{"formula": "Sb14H24F2N4O10", "sg": "P-1", "xc": "ML-r2SCAN + spin-orbit coupling", "conduction-band spin-splitting coefficient α [eV Å]": 0.0000}